Machine-learning estimates, not calculations

compound, theory, remark, ideal work of separation [J m⁻²]
TaB(010)/PdGe(111), ML-estimated r²SCAN+rVV10, -, 3.9
TaSb2(10-1)/ZnCO3(10-14), ML-estimated r²SCAN+rVV10, this method failed a lab check: work of separation, 0.4
Pt(001) on Sc2Si2O7(110) (thortveitite structure), ML-estimated r²SCAN+rVV10, this method failed a lab check: a work of adhesion's change between two substrates, 1
hexagonal MoS2(0001)/SnSe(100) (Pnma), ML-estimated r²SCAN+rVV10, -, 0.4
Fd-3m ScNi2(100) on Ccce AuSn4(010), ML-estimated r²SCAN+rVV10, -, 2.5
TaSe3(001)/CsPbF3(100), ML-estimated r²SCAN+rVV10, this method failed a lab check: work of separation, 0.4
NbRh3(110)/NaN3(11-20), ML-estimated r²SCAN+rVV10, this method failed a lab check: work of separation, 0.9
I4/mmm In(110) on Pm-3m HoRh(100), ML-estimated r²SCAN+rVV10, -, 3.3
NiB(010)/Cu3TaTe4(110), ML-estimated r²SCAN+rVV10, this method failed a lab check: work of separation, 0.9
Nb5Se4(100)/Pt(100), ML-estimated r²SCAN+rVV10, -, 2.4
R-3m PtCoO2(01-12) on P-3m1 NiTe2(0001), ML-estimated r²SCAN+rVV10, -, 1.1
Ta4AlC3(0001)/Tm(0001), ML-estimated r²SCAN+rVV10, -, 3.7
NbSb2(10-1)/W5Si3(110), ML-estimated r²SCAN+rVV10, -, 2
HfSiS(001)/rhombohedral GeTe(11-20), ML-estimated r²SCAN+rVV10, this method failed a lab check: work of separation, 0.4
R-3m LiPb(10-11) on Fm-3m Li3Sb(100), ML-estimated r²SCAN+rVV10, this method failed a lab check: work of separation, 0.9
HgIn(10-14)/Au(100), ML-estimated r²SCAN+rVV10, -, 2